| compound | space group | system | functional | remark | result |
|---|---|---|---|---|---|
| Hg2 Mg1 O6 Te1 | P21/c | at T = 300 K | ML-DFT (r2SCAN) | - | frequency below which heat is carried (90%) 191 cm-1 |
| Br8 Ga2 K1 Na1 | R-3 | - | ML-r2SCAN+SOC | - | valence spin splitting coefficient α 0.0000 eV Å |
| Er3 S6 Y1(001) surface | P21/m | from the bulk band edges | ML-DFT (r2SCAN) | 4f levels left out | electron affinity 3.98 eV |
| Sc4GeTe4 | I4/m | - | ML-DFT (r2SCAN) | - | volume 27.2 Å³ per atom |
| B2 HoMg (110) deposited on orthorhombic CaB2O4 (101) | - | - | ML-r2SCAN+rVV10 | - | shortest distance across 2.12 Å |
| As4 Mg1 Si2 Zn1 | I-4 | - | ML-DFT (r2SCAN) | - | strongest infrared line 383 cm-1 |
| AgBiPtS3 | P212121 | - | ML-r2SCAN shifted to the HSE06 gap+SOC | - | birefringence at long wavelengths 0.38 |
| cherepanovite (RhAs) | - | - | ML-DFT (r2SCAN) | - | width of hyperbolic range 0.000 eV |
| Sr2Ir3AgSn4 | P-4m2 | - | ML-DFT (r2SCAN) | - | absorption of a small sphere in water (700 to 1350 nm) 5.73 μm²/μm³ |
| VNb2S6 | P-6 | - | ML-r2SCAN+rVV10 | - | absorption of a small sphere in water (400 to 700 nm) 9.6 μm²/μm³ |
| RhTe7Se32 | P1 | - | ML-r2SCAN+rVV10 | - | sunlight absorbed by an opaque piece 62.0 % |
| Hf2Te2SeS | P2 | - | ML-r2SCAN+rVV10 | - | cohesive energy with spin-orbit coupling 5.11 eV/atom |